Surrogate-model predictions

Substitutional Mn on the Al site with one H atom in an interstitial position as its nearest neighbour in wurtzite AlN was studied in estimated HSE06 (remark: shallow levels aren't counted), where its transition level above valence band (+1/0) equals 1.53 eV.
Cl on the Se site next to a Mn atom at an interstitial site in bulk 2H-WSe2 was studied in ML-estimated HSE06 (remark: shallow levels aren't counted), where its transition level for +1/0 relative to the VBM equals 0.99 eV.
The first-neighbour pair formed by one Ti atom in place of a host Hf atom and Ta occupying one Hf site in Hf0.5Zr0.5O2 in hafnia's polar orthorhombic form, with Hf and Zr in alternate (001) planes was studied in estimated HSE06 (remark: shallow levels aren't counted), where its thermodynamic -4/-5 level above the valence band equals 5.53 eV.
Within ML-predicted HSE06, substitutional Cd on the Ga site with an interstitial Cl atom as its nearest neighbour in wurtzite GaN (remark: shallow levels aren't counted) is found to have a thermodynamic 0/-1 level above the valence band of 2.83 eV.
Within surrogate HSE06, the first-neighbour pair formed by the As-on-Si substitution and a single N interstitial in quartz (SiO2) (P3221) (remark: shallow levels aren't counted) is found to have a E(+1/0) − E_VBM of 1.76 eV.
Na on In's site next to Ta on In's site in InGaZnO4 (P2/m) (an ordered alloy) was studied in ML-predicted HSE06 (remark: shallow levels aren't counted), where its (+1/0) level measured from the valence band maximum equals 0.35 eV.
Within surrogate HSE06, the Sc_Hf-Ta_Hf pair in monoclinic HfO2 (P21/c) (remark: shallow levels aren't counted) is found to have a transition level above valence band (0/-1) of 4.79 eV.
A single Se atom replacing O adjacent to H at an interstitial site in α-Al2O3 was studied in ML-predicted HSE06 (remark: shallow levels aren't counted), where its transition level above valence band (+1/-1) equals 5.65 eV.
Within surrogate HSE06, a single Lu atom replacing Si paired with Ag substituting for Si at nearest-neighbour distance in β-Si3N4 (remark: shallow levels aren't counted) is found to have a transition level above valence band (-3/-4) of 3.68 eV.
Within surrogate HSE06, the Cd_Ga-F_O complex in β-Ga2O3 (C2/m) (remark: shallow levels aren't counted) is found to have a thermodynamic +1/0 level above the valence band of 0.53 eV.
S at a site normally held by O directly beside B substituting for Zr in monoclinic ZrO2 was studied in ML-estimated HSE06 (remark: shallow levels aren't counted), where its thermodynamic +6/+5 level above the valence band equals 0 eV.
A nearest-neighbor pair of a Fe atom at an interstitial site and Sb substituting for Si in 4H-SiC was studied in ML-predicted HSE06 (remark: shallow levels aren't counted), where its transition level for +1/0 relative to the VBM equals 3.13 eV.